# Output of a DFT surrogate

[ML-r2SCAN+rVV10] amorphous Zr-La-O (cation ratio Zr:La = 63:37) (remark: a learned potential made the glass): Young's modulus E = 111 GPa
[ML-HSE06+SOC] Al0.3125Ga0.6875As/Al0.8125Ga0.1875As0.5P0.5, (001) orientation, at the in-plane lattice constant of GaAs (remark: this method failed a lab check): VBO (Al0.3125Ga0.6875As − Al0.8125Ga0.1875As0.5P0.5) = 0.47 eV
[ML-HSE06+SOC] Al0.5625Ga0.4375As/In0.0625Al0.1875Ga0.75As0.875Sb0.125, (001) orientation, at the in-plane lattice constant of GaAs (remark: this method failed a lab check): CBO (In0.0625Al0.1875Ga0.75As0.875Sb0.125 − Al0.5625Ga0.4375As) = -0.25 eV
[ML-DFT (r2SCAN)] TaWFeCoSn2 (R3m, #160), (11-20) slab: H adsorption energy (r2SCAN) = -1.13 eV
[ML-DFT (r2SCAN)] largely disordered AlCd/amorphous hafnium oxide stack (remark: a learned potential made the glass; this method failed a lab check): effective gate work function φm,eff = 3.50 eV
[ML-DFT (r2SCAN)] amorphous H50Si24C17N9 at 2.296 g/cm³ (remark: a learned potential made the glass): static relative permittivity εr = 6.80
[an ML model of a learned potential] amorphous cobalt-gallium-antimony-tellurium (25 at.% Co, 6 at.% Ga, 32 at.% Sb and 37 at.% Te): density = 5.42 g/cm³
[ML-r2SCAN+U] Sr3Sn2O7 (I4/mmm): shear elastic modulus = 79 GPa